Machine-learning estimates, not calculations

With estimated HSE06, we obtain for the 1NN complex of one Se atom in place of a host O atom with an interstitial K atom in monoclinic HfO2 [P21/c] (remark: shallow levels aren't counted) a +3/+1 level below the conduction band minimum of 4.02 eV.